Estimates, from a fitted model

# ML-estimated linear thermal expansion coefficient [ppm/K]; ML-estimated formation enthalpy per atom [eV/atom]
La2Ir2O7 is 8, -2.30
Sn₁.₈In₀.₂Pt is 13, -0.51
LaCr0.9Ca0.1O3 is 9, -3.22
Ba₃InSbO₃ is 14, -2.24
La₂Mn₀.₀₈Ti₁.₉₂O₇ is 11, -3.60
Mg2ScCo2HO6 is 11, -2.41
LuRbS4Si is 17, -1.63
Sc₂SiH₂S₆ is 12, -1.26